Estimates, from a fitted model

Columns: ML-estimated static relative permittivity; ML-estimated bulk modulus B [GPa]; ML-estimated forbidden gap [eV]
SmSeBr is 12.5 29 2.57
Ca0.25Ba0.75ZrSi3O9 is 8.1 110 6.51
Zn2W3O8 (zinc tungsten oxide) is 13.1 180 1.81
Sr3ScAlO6 (strontium scandium aluminum oxide) [R-3c, #167] is 14.2 120 5.42
Sr2Ta6S2O21 [C2/m] is 32.4 110 3.77
Sr3ZnNb2O9 (strontium zinc niobium oxide) is 45.6 150 3.83
Zn3NiO4 (zinc nickel oxide) is 14.5 170 3.44
Ba3BiNb3O12 is 62 100 3.34
AgSnC2N3 is 9.2 15 3.56
CdS2O5 is 8.4 27 4.54
ScMn2NbSe6 (scandium manganese niobium selenide) is 23.1 54 0.78
Sr3CaNb2O9 (strontium calcium niobium oxide) is 32.8 120 3.88
Sm0.12Y0.88VO4 (samarium yttrium vanadium oxide) is 10.8 130 3.70
FeBi2S4 [Fd-3m] is 37.0 45 0.71
Sn3Bi2B3P3O18 is 13.6 64 3.49
Fe(AlO2)3 is 12.5 220 2.94
GeO is 14.2 40 1.97
Al0.9B0.1P is 10.4 90 2.33
MnBiS3 (manganese bismuth sulfide) is 36.1 44 1.01
AgSF5 is 6.5 15 5.25
Mn0.05Ca0.95Fe4O7 (manganese calcium iron oxide) is 18.0 160 1.91
Ba3Sb0.04Ta1.96ZnO9 is 30.6 140 4.32
SrSn(GeO3)3 is 8.7 100 4.64
K4HfMo4O16 is 8.4 32 3.61